Within ML-r2SCAN, CGe<sub>3</sub>Hf<sub>5</sub> [P6<sub>3</sub>/mcm] is found to have a resistivity times mean free path of 20.7 ×10⁻¹⁶ Ω m².

Au<sub>2</sub>CaTi<sub>9</sub> [I4<sub>1</sub>/amd] was studied in ML-r2SCAN, where its resistivity times mean free path equals 34.6 ×10⁻¹⁶ Ω m².

Within ML-r2SCAN, Rh<sub>3</sub>Sc<sub>5</sub> [Cmmm] is found to have a resistivity times mean free path of 20.9 ×10⁻¹⁶ Ω m².

Ba<sub>2</sub>GeScSe<sub>5</sub> [Cm] was studied in ML-r²SCAN+rVV10, where its resistivity times mean free path equals 98 ×10⁻¹⁶ Ω m².